crystal & space group & theory & remark & result \\
\hline
amorphous Si47Y35B18 oxide & - & ML-r²SCAN & a learned potential made the glass & static relative permittivity 9 \\
Pt₂NiTa & I4/mmm & ML-DFT-LDA & - & ΔHf -0.7 eV atom⁻¹ \\
solid solution of tin in copper at a temperature of 800 K & - & ML-r²SCAN & - & free energy of grain boundary segregation -0.6 eV \\
CaHfRh & P4/nmm & ML-r²SCAN & - & bulk resistivity at room temperature 47 μΩ-cm \\